Within ML-r²SCAN, monoclinic thallium gallium sulfide (No. 9) is found to have an electronic part of the relative permittivity at the r²SCAN level of 6.6.
AgPF6 (Ia-3) was studied in ML-HSE, where its high-frequency relative permittivity equals 2.0.
Within ML-HSE, tetragonal ordered KCaSb0.5P0.5 (No. 99) is found to have a high-frequency relative permittivity of 5.3.
Within ML-HSE, orthorhombic Li2CdSiO4 (No. 31) is found to have a high-frequency relative permittivity of 2.9.
orthorhombic Ho2Al4O8(O2) (No. 58) was studied in ML-HSE, where its high-frequency relative permittivity equals 3.0.
orthorhombic Cs6RaNi3Ag2O12 (No. 46) was studied in ML-HSE, where its high-frequency relative permittivity equals 3.5.
monoclinic Ba3MgSi2O8 (No. 15) was studied in ML-HSE, where its high-frequency relative permittivity equals 3.1.
Within ML-HSE06, on the structure from r²SCAN+U, trigonal RbTiVF6 (No. 156) is found to have a high-frequency relative permittivity of 2.3.